Estimated by a model fitted to DFT

| compound | symmetry | case | theory | result |
|---|---|---|---|---|
| monoclinic hafnium oxide | No. 14 | nearest-neighbor Sn_{Hf}–C_{Hf} pair | ML-predicted DFT-HSE06 | binding energy (positive if bound) for C_{Hf}⁻² + Sn_{Hf}⁰ -> (C_{Hf}-Sn_{Hf})⁻² 0.67 eV |
| corundum (alumina) | - | nearest-neighbor Li_{Al}–Ba_{Al} pair | ML-estimated DFT-HSE06 | binding energy (positive if bound) for Ba_{Al}⁰ + Li_{Al}⁻¹ -> (Ba_{Al}-Li_{Al})⁻¹ 1.75 eV |
| wurtzite gallium nitride | No. 186 | nearest-neighbor As_{N}–Ag_{Ga} pair | estimated DFT-HSE06 | binding energy (positive if bound) for Ag_{Ga}⁺¹ + As_{N}⁺¹ -> (Ag_{Ga}-As_{N})⁺² 1.68 eV |
| bixbyite In2O3 | Ia-3 | Ca on In's site next to Ca on In's site | ML-DFT-HSE06 | binding energy (positive if bound) for EF = Ev + Eg/2 -0.35 eV |
| ZB gallium arsenide | - | nearest-neighbor Si_{As}–Al_{Ga} pair | surrogate DFT-HSE06 | binding energy (positive if bound) for p-type limit, EF = Ev -0.09 eV |
| α-quartz silica | No. 154 | nearest-neighbor Crᵢ–v_{Si} pair | surrogate DFT-HSE06 | binding energy (positive if bound) for neutral pair from neutral constituents 7.01 eV |
| anatase titanium dioxide | - | nearest-neighbor Hᵢ–S_{O} pair | surrogate DFT-HSE06 | binding energy (positive if bound) for S_{O}⁰ + Hᵢ⁺¹ -> (S_{O}-Hᵢ)⁺¹ 0.14 eV |
| 4H-silicon carbide | No. 186 | nearest-neighbor v_{C}–F_{Si} pair | ML-predicted DFT-HSE06 | binding energy (positive if bound) for F_{Si}⁻¹ + v_{C}⁰ -> (F_{Si}-v_{C})⁻¹ 3.91 eV |
| rutile tin dioxide | - | nearest-neighbor Feᵢ–v_{O} pair | ML-DFT-HSE06 | binding energy (positive if bound) for neutral pair from neutral constituents 0.85 eV |
| InGaZnO₄ (IGZO) | No. 10 | nearest-neighbor Re_{In}–Ga_{Zn} pair, long-range-ordered alloy | estimated DFT-HSE06 | binding energy (positive if bound) for EF = Ev + Eg/2 -0.85 eV |
| h-boron nitride | No. 194 | nearest-neighbor v_{N}–Sr_{B} pair | ML-DFT-HSE06 | binding energy (positive if bound) for neutral pair from neutral constituents 6.53 eV |
| m-zirconia | - | nearest-neighbor Kᵢ–In_{Zr} pair | ML-predicted DFT-HSE06 | binding energy (positive if bound) for Fermi level at the host's own trapped hole's level 0.07 eV |
| Si₂N₂O (disilicon dinitride oxide) | No. 36 | nearest-neighbor v_{O}–Zr_{Si} pair | estimated DFT-HSE06 | binding energy (positive if bound) for Zr_{Si}⁻¹ + v_{O}⁰ -> (Zr_{Si}-v_{O})⁻¹ 1.68 eV |
| zinc-blende SiGe | F-43m | vanadium (V, which isn't a vacancy) on Ge's site next to interstitial O, an ordered alloy | ML-predicted DFT-HSE06 | binding energy (positive if bound) for vanadium_{Ge}⁻¹ + Oᵢ⁰ -> (vanadium_{Ge}-Oᵢ)⁻¹ 0.6 eV |
| diamond cubic Si | Fd-3m | P on Si's site next to interstitial Cu | estimated DFT-HSE06 | binding energy (positive if bound) for P_{Si}⁺¹ + Cuᵢ⁰ + e⁻ -> (P_{Si}-Cuᵢ)⁰ 0.45 eV |
| wurtzite aluminum nitride | - | nearest-neighbor v_{Al}–Mn_{Al} pair | ML-DFT-HSE06 | binding energy (positive if bound) for Mn_{Al}⁻¹ + v_{Al}⁻² -> (Mn_{Al}-v_{Al})⁻³ -0.01 eV |